Machine-learning estimates, not calculations

compound; functional; remark; interfacial work of separation [J/m^2]
Nb₂C(100) [Pnma] on Ti₂O(0001) [P-3m1]; ML-predicted r2SCAN+rVV10; -; 4.35
NiMnSb(110) [F-43m] on Cr₂AlC(0001) [P6₃/mmc]; ML-predicted r2SCAN+rVV10; -; 3.78
ThRh₃(100) [Pm-3m] on La(110) [Fm-3m]; ML-predicted r2SCAN+rVV10; -; 4.49
Fm-3m VN(100) on P-3m1 Mg3Sb2(10-11); ML-predicted r2SCAN+rVV10; this method failed a lab check: work of separation; 0.78
SrIn₂P₂(0001) [P6₃/mmc] on CoF₂(101) [P4₂/mnm]; ML-predicted r2SCAN+rVV10; -; 1.03
HfB₂(10-11) [P6/mmm] on PtSn₂(111) [Fm-3m]; ML-predicted r2SCAN+rVV10; -; 1.84
Pnnm FeAs2(010) on P42/ncm AuBr(001); ML-predicted r2SCAN+rVV10; -; 0.21
Im-3m Li(100) on Pnma NiSi(001); ML-predicted r2SCAN+rVV10; -; 2.37